Surrogate-model predictions for materials that may not exist (not calculations):

Calculations on Se and La on each other's sites in Cs3La6ScSe6O24 (P63) (charge: 0) with ML-r²SCAN yield a swap energy ΔE_swap for two nearby atoms of 3.14 eV. Calculations on cubic In4SnTe4 (I-43m) with ML-r2SCAN+rVV10 yield an electron effective mass m* of 0.185 mₑ. Calculations on Ba2Fe2OS2F2 (R-3m) (at 300 K) with ML-r²SCAN yield a lattice thermal conductivity κ_l in the absence of isotopic disorder of 2.95 W m⁻¹ K⁻¹. Calculations on monoclinic Na2Ga2Te3 (0 1 0) (C2/m) with ML-r2SCAN+rVV10 yield a surface energy σ of 0.40 J/m². Calculations on orthorhombic MgNiSnSe2O2 (Imm2) with ML-r2SCAN+U (remark: without LO-TO splitting) yield a highest optical phonon frequency at Γ of 568 1/cm. Calculations on interstitial H in zircon-type holmium orthoarsenate (in the growth that favours it most) with ML-r2SCAN with HSE06 band edges (remark: further charges may be stable) yield a defect formation energy at mid-gap of 0.92 eV. With ML-r2SCAN+rVV10, we obtain for K3ScSi2S7 (Fm-3m) an estimated electronic band gap of 2.47 eV. With ML-r²SCAN, we obtain for glassy In0.39Sn0.38Al0.12Zn0.11O1.635 (remark: a learned potential made the glass) a static dielectric constant of 14.7.